Estimates for ideal, clean interfaces

compound & theory & remark & result \\
\hline
CaF2-type NiSi$_2$(110)/α-SrTa$_2$O$_6$(001) interface & ML-predicted r²SCAN+rVV10 & this method failed a lab check: work of separation & work of interfacial separation 1.19 J m⁻² \\
Cmcm NiB(010) on I-42d AgInTe2(001) & ML-predicted r²SCAN+rVV10 & this method failed a lab check: work of separation & work of interfacial separation 1.54 J m⁻² \\
Fd-3m LaNi2(111) on P63/mmc GaS(0001) & ML-predicted r²SCAN+rVV10 & this method failed a lab check: work of separation & work of interfacial separation 0.94 J m⁻² \\
hexagonal HfB$_2$(0001)/rhombohedral B$_6$As(01-12) interface & ML-predicted r²SCAN+rVV10 & this method failed a lab check: work of separation & work of interfacial separation 5.24 J m⁻² \\
Pm-3m ZrRu(100) on Fm-3m GeTe(100) & ML-predicted r²SCAN+rVV10 & this method failed a lab check: work of separation & work of interfacial separation 3.33 J m⁻² \\
P63/mmc BN(0001) on I4/mmm Ba2PbO4(001) & ML-predicted r²SCAN+rVV10 & - & work of interfacial separation 0.4 J m⁻² \\
cubic C(100)/orthorhombic CoAsS(100) interface & ML-predicted r²SCAN+rVV10 & - & work of interfacial separation 3.52 J m⁻² \\
Pd(001)/OsB$_2$(210) & ML-predicted r²SCAN+rVV10 & this method has passed no lab check, and failed one on pairs that react & work of separation (WoS) 3.74 J m⁻² \\
orthorhombic BaPd(111)/rutile-type IrO$_2$(110) interface & ML-predicted r²SCAN+rVV10 & - & work of interfacial separation 2.55 J m⁻² \\
trigonal CaO$_2$H$_2$(0001)/tetragonal SrS$_2$(001) interface & ML-predicted r²SCAN+rVV10 & - & work of interfacial separation 0.23 J m⁻² \\
orthorhombic Nb$_2$B$_3$(010)/tetragonal KN$_3$(100) interface & ML-predicted r²SCAN+rVV10 & this method failed a lab check: work of separation & work of interfacial separation 1.2 J m⁻² \\
P4/mmm MnGa(001) on P4/nmm BaHfN2(001) & ML-predicted r²SCAN+rVV10 & this method failed a lab check: work of separation & work of interfacial separation 1.11 J m⁻² \\